About these data: all values are estimated by a machine-learned model of the named method and are neither calculated nor measured. Some random noise has been added.

Question: For a vacant boron site complexed with carbon in an interstitial position in cubic BAs, what is the binding energy (positive if they attract) (between neutral defects) in ML-HSE06? Answer: 4.34 eV.
Based on ML-HSE06, the E_bind for neutral defects (positive = bound) for a scandium–carbon defect pair (Sc_Sn–C_Sn) in rutile tin(IV) oxide is estimated at 0.2 eV.
With the ML-r2SCAN functional, the segregation energy (negative when the best interface site is more stable than a site inside the semiconductor) for an interstitial sodium atom in the interfacial region of hafnium diboride/silicon (100) (remark: an idealized interface) works out to -1.9 eV.
In the ML-HSE06 description of Ca on C's site next to Co on C's site in C (Fd-3m), the association energy (energy released on pairing) for neutral defects is 1.0 eV.
According to ML-HSE06, the binding energy (positive if they attract) (between neutral defects) for the N–Ta complex (N<sub>F</sub>–Ta<sub>i</sub>) in cubic CaF<sub>2</sub> (Fm-3m) equals 8.4 eV.
Estimated Eb (positive if bound) for neutral pair from neutral constituents for Fe on Ga's site next to interstitial Co in zinc-blende GaAs (F-43m) (ML-HSE06): 1.0 eV.
We report the ML-r2SCAN segregation energy for scandium at an interstitial site at the SiGe (110) face beneath a layer of trichromium silicide (remark: an idealized interface) as about -3.06 eV.
